At the ML-r2SCAN+rVV10 level, the 1L SnS/VSe2 interface shows an energy per unit area to separate the interface into unrelaxed slabs of 0.4 J m-2.
According to ML-r2SCAN+rVV10, the (010) surface of Eu6Ge5N2 in Pmmn has an electron work function of 2.8 eV.